Calculated results with some random noise added

monoclinic HfO2, nearest-neighbor pair of yttrium in place of one hafnium atom and a Si_Hf substitution
functional: approximate HSE06
E_C − ε(0/-1): 4.85 eV